Estimates, from a fitted model

Each compound, then its ML-estimated modulus of elasticity [GPa]
Co2AlSi2: 260
cubic Co0.14Ru0.86 (Im-3m): 439
Zr1.61Ti0.39O4: 226
PdTa2: 201
IrRh2C: 290
HfZrTaNbN4: 421
Ti3Ca2Hf3O2: 143
CeAlSi0.35Ge0.65: 129